Estimates, from a fitted model

For each compound: ML-estimated band-gap energy [electron volts]; ML-estimated static dielectric constant
rhombohedral Cl<sub>2</sub>Hg<sub>2</sub>S [R-3m, #166] is 2.80, 14.5
tetragonal AgFeO<sub>1.23</sub>Se<sub>0.77</sub> [I-42d, #122] is 0.84, 14.2
PbRbS<sub>4</sub>V is 1.52, 17.9
CeCoNiO<sub>3</sub> is 1.57, 19.9
Al<sub>0.95</sub>Ga<sub>0.05</sub>P<sub>0.22</sub>Sb<sub>0.78</sub> is 1.57, 11.9
F<sub>13</sub>H<sub>9</sub>N<sub>3</sub>Rh<sub>3</sub>Sn is 2.83, 5.4
Si<sub>0.08</sub>As<sub>0.92</sub>PPt is 0.59, 22.7
TlBi<sub>3</sub>S<sub>4.6</sub>O<sub>0.4</sub> is 0.89, 102
Ti<sub>0.98</sub>Pb<sub>0.02</sub>O<sub>2</sub> is 3.15, 59
orthorhombic Na<sub>2</sub>Sb [Pnma, #62] is 0.77, 14.0
Se3Y2 is 2.22, 14.2
In10.2Bi15.8S38 is 1.39, 43.8
F<sub>4</sub>HHo<sub>2</sub>KS<sub>2</sub> is 4.15, 11.6
BrO<sub>4</sub>Rb<sub>3</sub>W is 4.85, 6.2
Co<sub>2</sub>N<sub>8</sub>S<sub>3</sub> is 2.73, 5.6
Cl<sub>6</sub>Cs<sub>2</sub>Mn is 2.09, 6.0
Tb<sub>4</sub>SnSe<sub>4</sub>S<sub>4</sub> is 1.59, 18.0
La<sub>0.7</sub>Nd<sub>0.3</sub>ScO<sub>3</sub> is 5.66, 26.6
Zn<sub>0.71</sub>Fe<sub>0.29</sub>S is 2.33, 9.5
EuGdS<sub>8</sub>V<sub>2</sub> is 1.23, 13.0
Cu<sub>3</sub>NbS<sub>3.1</sub>Se<sub>0.9</sub> is 2.41, 6.4
Ba<sub>0.5</sub>Ca<sub>0.5</sub>F<sub>2</sub> is 10.63, 8.6
AgErTe<sub>2</sub> is 1.23, 16.6
AuPS is 1.24, 13.0